ML estimates.

ML-DFT-r2SCAN run on Ca6CoCu18Si3Ir4 (P-3m1) finished: longitudinal sound speed = 4.7 km/s
ML-DFT-r2SCAN run on Sc6WO12 (No. 148) finished: total infrared intensity = 25429 km/mol